Q: What does ML-r2SCAN give for Ba3Cu2NbO9 in P-3m1?
A: The spin polarization P at the Fermi energy is -49 %.

Q: What does ML-r2SCAN+rVV10 shifted to the HSE06 gap give for Rb2CsInBr4 in P2/m?
A: The ideal solar cell efficiency for a 0.5 μm thick absorber with direct absorption only is 0.1 %.

Task: estimate the ML-r2SCAN+rVV10 result for La2BiAs in P6_3/mmc.
Answer: predicted electronic band gap Eg with SOC included 0.00 eV

Q: What does ML-r2SCAN+rVV10 shifted to the HSE06 gap give for strontium dibromide in Pbca?
A: The reciprocal dispersive power is 35.7.

Task: estimate the ML-r2SCAN+rVV10 result for Zn2PdFeS5 in P4_2/mnm.
Answer: saturation magnetization 0.002 T

Q: What does ML-r2SCAN with spin–orbit coupling give for KSbIF3 in Pbca?
A: The valence-band linear Rashba/Dresselhaus spin-splitting coefficient is 0.0000 eV Å.

Task: estimate the ML-r2SCAN result for Y5NbZn4 in P4/mmm.
Answer: imaginary part of the dielectric constant due to interband transitions at 5 eV 5.84

Task: estimate the ML-r2SCAN result for BaMg3In2Pd2 in P3.
Answer: bare conduction-electron plasma energy Ep 4.22 eV